All results below come from a machine-learned surrogate that estimates what the named method would give; none is a calculation or measurement. Some random noise has been added.

For the complex binding energy (sum of the two neutral formation energies minus that of the neutral pair) for a complex of the As_Ga substitutional defect and a single Zn interstitial at nearest-neighbour separation in GaSb, the surrogate HSE06 value is 1.2 eV.
Going by surrogate HSE06, the neutral-pair binding energy for the N_O substitutional defect immediately neighbouring one Re atom in place of a host Ti atom in tetragonal SrTiO3 should be about 1.91 eV.
Density functional theory with surrogate r2SCAN puts the work of separation (relaxed separated slabs minus the joined interface, per unit area, with the impurity on its preferred side) for TiN(001) on MgTiO3(10-14) (ilmenite structure) with C at an areal density of 2.7 nm^-2 trapped beneath the film (remark: not checked against measurements) at about 0.8 J/m2.
Question: For the amorphous ScTaO4/Si(001) interface with a single N interstitial (remark: an idealized interface; a learned potential made the glass), what is the dopant segregation energy in surrogate r2SCAN? Answer: -0.9 eV.
For the Br-on-O substitution and interstitial Mo in adjacent positions in the SrTiO3 lattice, we find the surrogate HSE06 pair stabilization energy (energy saved by combining two neutral defects into a neutral complex) to be 0.0 eV.
Q: What is the surrogate HSE06 defect-pair binding energy for the nearest-neighbour pair of the Ni_In substitutional defect and substitutional Se on the O site in bixbyite In2O3 (remark: all defects neutral)? A: 0.7 eV.
